Surrogate-model predictions

Formula  Space group  System  Method  Result
wurtzite GaN  -  missing N atom adjacent to a P-for-Ga substitution  surrogate HSE06  binding energy Eb ((P_Ga-V_N)[+1] formed from P_Ga[0] + V_N[+1], > 0 is attractive) 1.86 eV
InGaZnO4  No. 10  Nb-for-In substitution adjacent to a N-for-O substitution, an ordered alloy  ML-estimated HSE06  binding energy Eb ((N_O-Nb_In)[+7] formed from N_O[+5] + Nb_In[+2], > 0 is attractive) -2.08 eV
monoclinic ZrO2  P21/c  interstitial Fe next to interstitial Fe  ML-HSE06  binding energy Eb ((Fe_i-Fe_i)[+3] formed from Fe_i[+1] + Fe_i[+2], > 0 is attractive) -0.05 eV
diamond-cubic Ge  -  interstitial Cl adjacent to a substitutional N dopant  surrogate HSE06  binding energy Eb ((N_Ge-Cl_i)[0] formed from N_Ge[−1] + Cl_i[+1], > 0 is attractive) 1.91 eV